Estimates, from a fitted model

ML-estimated formation enthalpy [eV/atom]:
GdZn$_3$BS$_6$ = -1.2
Li$_3$P$_5$O$_{14}$ = -2.5
SnCoNi$_2$ = -0.14
PdCl = -0.47
CaZn3 = -0.27
KSe$_2$ = -0.73
Na$_2$TiBr$_6$ = -1.6
Gd$_4$Sn$_3$ = -0.8
YSn$_9$As$_7$ = -0.27
K$_2$SrSe$_2$ = -1.7
Zn$_3$Ir = -0.26
LiCdSCl = -1.3
ZrN$_5$ = -0.08
europium dibromide = -2.4
TmN$_3$O$_9$ (space group #9) = -1.0
Ce$_2$FeN$_3$ = -1.5
RbH$_2$O (space group #129) = -1.1
CoCu5 = 0.06
Na$_5$Fe$_3$H$_{14}$ = -0.19
cobalt monotelluride = -0.20
Li$_6$MgO$_4$ = -2.3
SbSe$_2$NF$_6$ = -1.5
Ti$_4$Cr$_3$Cu$_3$Pd$_2$ = -0.21
Co$_8$KNb$_5$O$_{21}$ = -2.1